compound; space group; functional; remark; result
POF; P21; ML-r²SCAN and r²SCAN+rVV10; -; optical dielectric constant 2.7
β-PbF₂(111)/TiO₂(100) [P4₂/mnm]; -; ML-r²SCAN+rVV10; this method failed a lab check; W_sep 0.7 J m-2